ML-r2SCAN meta-GGA predicts that Cu3Bi/HfO2 (remark: a learned potential made the glass) has a work of separation W_sep without relaxation of 0.37 J m⁻².
ML-r2SCAN meta-GGA gives ReRa2KO6 (space group Fm-3m, No. 225) an average electron effective mass of 0.95 m_0.
ML-r²SCAN+rVV10 with HSE06 band edges predicts that P63/mmc Ti3Al(0001) on Pnma BaBr2(100), fit 2 (remark: this method failed a lab check) has an electron injection barrier of 1.23 eV.
ML-r²SCAN+rVV10 predicts that tetragonal NbAs(001) on top of orthorhombic Bi2SiO5(110) (remark: this method failed a lab check) has a separation work of 2.71 J m⁻².
ML-r2SCAN meta-GGA predicts that ordered BeIn0.5Ga1.5Se4 (space group P312, No. 149) has a clamped-ion permittivity ε∞ computed with the r2SCAN functional of 6.92.
ML-r2SCAN meta-GGA predicts that Dy2Ni3Rh7 (space group P1) has a heat of formation of -0.38 eV per atom.
ML-HSE06 hybrid DFT gives the (111) surface of Sr2Mn2As2O (space group C2/m) (from the bulk band edges) an ionization energy of 3.95 eV.
ML-r2SCAN meta-GGA gives a CuRh2ErB(001) slab (space group P4/mmm, No. 123) a surface energy per unit area of 1.88 J m⁻².
ML-r²SCAN+rVV10 with HSE06 band edges gives a film of orthorhombic BiCuS2(001) on cubic Ge(100) a band offset VBM(BiCuS2) − VBM(Ge) of -1.10 eV.
ML-r2SCAN meta-GGA gives InBi2AgS5 (space group C2/m, No. 12) an ε∞ of 10.4.
ML-r²SCAN+rVV10 with HSE06 band edges gives a film of hexagonal ZnO(10-10) on tetragonal RbN3(112), fit 2 a band offset VBM(ZnO) − VBM(RbN3) of 0.22 eV.
ML-r²SCAN+rVV10 gives bilayer Nb2SiTe4 (remark: this method failed a lab check) an interfacial work of separation of 0.327 J m⁻².
ML-r²SCAN and r²SCAN+rVV10 gives NaFrPo (space group P4/nmm, No. 129) an ε∞ of 4.74.
ML-r²SCAN on a learned potential's paths gives migration of the yttrium vacancy in ordered Y2Hf0.5Zr0.5O5 (space group R-3, No. 148) (ion charge: 2, path: the easiest) an Em of 2.58 eV.
ML-r2SCAN meta-GGA predicts that amorphous Ta62Y29Al9 oxide (remark: a learned potential made the glass) has a static dielectric constant of 17.8.
ML-r²SCAN+U and HSE06 gives GdFeCa2O6 (space group Fm-3m, No. 225) an ε∞ of 5.72.
ML-r2SCAN meta-GGA predicts that Co–Te–Se glass (20 at.% Co, 52 at.% Te and 28 at.% Se) (remark: a learned potential made the glass) has a static dielectric constant of 24.3.
ML-r2SCAN meta-GGA predicts that the (01-12) surface of Ta7Fe6 (space group R-3m) has an electron work function of 4.26 eV.
ML-r2SCAN meta-GGA predicts that crystalline PtC/ZrO2 (remark: a learned potential made the glass; this method failed a lab check) has an effective workfunction Φ_eff of 4.56 eV.
ML-r²SCAN with HSE06 band edges predicts that titanium on the aluminum site in Al2SiO5 (space group Pnma, No. 62) (at the chemical potential limit most favorable to the defect) (remark: further charges may be stable) has a formation energy for EF in the middle of the band gap of 0.36 eV.
ML-r2SCAN meta-GGA predicts that a Cu2Ca3(0001) slab (space group R-3, No. 148) has a surface energy per unit area of 0.56 J m⁻².
ML-r²SCAN+rVV10 with HSE06 band edges gives tetragonal W5Si3(110)/cubic GaSb(110) (remark: this method failed a lab check) an electron injection barrier of 0.38 eV.
ML-r2SCAN meta-GGA predicts that glassy Fe–Ta–Si (61 at.% Fe, 13 at.% Ta and 26 at.% Si) (remark: a learned potential made the glass; the modulus is about 15% above a fully relaxed glass's) has a Young's modulus of elasticity of 166 GPa.
ML-r2SCAN meta-GGA predicts that MoTaTi2 (space group Immm, No. 71) has a rigidity modulus of 62 GPa.
ML-r2SCAN meta-GGA predicts that Si(110) with an ErGa3 overlayer has an interface energy of 0.70 J m⁻².
ML-r²SCAN+rVV10 predicts that C10H9Sb (space group P21/c, No. 14) has a hole mass of 4.4 m_0.
ML-r2SCAN meta-GGA gives Ga2AsSb(001) with a ZrNi2Ga overlayer an interface energy of 0.41 J m⁻².
ML-r2SCAN meta-GGA predicts that C8H6O4 (space group P21/c, No. 14) has an average electron effective mass of 3.7 m_0.
ML-r2SCAN meta-GGA gives Ga2TeSe2 (space group Cc, No. 9) a K0 of 31.8 GPa.
ML-r2SCAN meta-GGA predicts that a neutral Mg vacancy in Ba3CoMg3 (space group C2/m) (Mg-rich) has a formation enthalpy of 0.50 eV.
an ML model of the study of a defect (r²SCAN, against HSE06's band edges) gives interstitial palladium in ordered CaSn0.5Ge0.5Te2 (space group R-3m, No. 166) (remark: further charges may be stable) a defect formation energy at mid-gap under the most favorable growth conditions of 0.89 eV.
ML-r2SCAN meta-GGA predicts that BeLiAsO4 (space group C2/m, No. 12) has a hole mass of 3.6 m_0.